Y6Bi4P2Se7 [P1, no. 1] by ML-HSE06 => estimated bandgap energy 0.00 eV
GaAs/In0.25Ga0.75P heterostructure on In0.0625Al0.9375P(001) by ML-HSE06 + spin-orbit coupling (remark: this method failed a lab check) => barrier height for holes going from GaAs to In0.25Ga0.75P 0.59 eV